Estimates from a network trained on simulations for materials that may not exist (not calculations):

[ML-HSE06] rhombohedral Rb₄Tl₃Bi₆Se₁₂I (R3): E_form = -0.67 eV per atom